Surrogate-model predictions

Formula, Symmetry, System, Functional, Result
zinc-blende InP, F-43m, interstitial Co next to interstitial F, surrogate HSE06, "E_bind (positive means attraction) for p-type limit, E_F = E_v 0.24 eV"
monoclinic HfO2, P2_1/c, nitrogen in an interstitial position neighboring an indium atom occupying a hafnium lattice site (N_i–In_Hf), ML-predicted HSE06, E_bind (positive means attraction) for In_Hf^{0} + N_i^{+3} -> (In_Hf–N_i)^{+3} 0.9 eV
B4 ZnO, -, niobium atom occupying a zinc lattice site neighboring a chlorine atom occupying an oxygen lattice site (NbZn–ClO), ML-estimated HSE06, E_bind (positive means attraction) for Cl_O^{+1} + Nb_Zn^{+2} -> (Cl_O–Nb_Zn)^{+3} -1.19 eV
2H-WS2, -, molybdenum atom occupying a tungsten lattice site neighboring a molybdenum atom occupying a tungsten lattice site (MoW–MoW), estimated HSE06, E_bind (positive means attraction) for neutral pair from neutral constituents -0.17 eV